Ir(001) deposited on BAs(110) (zinc blende type) was studied in ML-r2SCAN+rVV10 (remark: this method failed a lab check), where its contact angle equals 89 degrees.

Within ML-r2SCAN+rVV10, Zn(0001) deposited on AlPO4(10−12) (berlinite type) (remark: this method failed a lab check) is found to have a contact angle of 122 degrees.

Y(0001) deposited on NiGe(210) (MnP type) was studied in ML-r2SCAN+rVV10 (remark: this method failed a lab check), where its contact angle equals 2 degrees.

Within ML-r2SCAN+rVV10, Nb(110) deposited on WC-terminated W2C(110) (ζ-Fe2N type) (remark: this method failed a lab check) is found to have a contact angle of 15 degrees.

RuAl(110) on NbN(110) (rock salt structure) was studied in ML-r2SCAN+rVV10 (remark: this method failed a lab check), where its contact angle equals 68 degrees.

Rh(111) deposited on WO2(100) (tugarinovite type) was studied in ML-r2SCAN+rVV10 (remark: this method failed a lab check), where its contact angle equals 98 degrees.

Within ML-r2SCAN+rVV10, Y(0001) deposited on Al-terminated V2AlC(0001) (211 MAX type) (remark: this method failed a lab check) is found to have a contact angle of 0 degrees.

Tl(0001) on HfC(110) (rock salt structure) was studied in ML-r2SCAN+rVV10 (remark: this method failed a lab check), where its contact angle equals 0 degrees.

Within ML-r2SCAN+rVV10, Cu3Au(111) deposited on YPO4(100) (zircon type) (remark: this method failed a lab check) is found to have a contact angle of 125 degrees.

Re(0001) deposited on Al-terminated V2AlC(0001) (211 MAX type) was studied in ML-r2SCAN+rVV10 (remark: this method failed a lab check), where its contact angle equals 68 degrees.

Within ML-r2SCAN+rVV10, Rh(001) deposited on LaB6(111) (calcium hexaboride type) (remark: this method failed a lab check) is found to have a contact angle of 79 degrees.

Ni(001) deposited on C(111) (diamond structure) was studied in ML-r2SCAN+rVV10 (remark: this method failed a lab check), where its contact angle equals 97 degrees.

Within ML-r2SCAN+rVV10, TiAl(101) deposited on Y2SiO5(−111) (X2 oxyorthosilicate type) (remark: this method failed a lab check) is found to have a contact angle of 109 degrees.

Pt(111) on Ta2B(101) (CuAl2 structure) was studied in ML-r2SCAN+rVV10 (remark: this method failed a lab check), where its contact angle equals 0 degrees.

Sn(100) deposited on In2O3(01−12) (corundum structure) was studied in ML-r2SCAN+rVV10 (remark: this method failed a lab check), where its contact angle equals 25 degrees.

Within ML-r2SCAN+rVV10, CoAl(110) on Ta-ended TaN(0001) (tungsten carbide structure) (remark: this method failed a lab check) is found to have a contact angle of 24 degrees.